Predictions of a model fitted to DFT for materials that may not exist.

compound & symmetry & functional & result \\
\hline
AuRh$_{2}$Zn$_{3}$ & Cmcm & ML-DFT-r2SCAN & net magnetic moment 0.000 μB per atom \\
Y$_{3}$BrC & Pm-3m & ML-DFT-r2SCAN & absorption of a small sphere in water (700 to 1350 nm) 10.4 μm²/μm³ \\
Au$_{3}$Ga & P-6m2 & ML-DFT-r2SCAN & states at the Fermi level 0.269 per eV per atom \\
HgCeF6 & P-1 & ML-r²SCAN+U & largest spin moment within a sphere 0.84 μB \\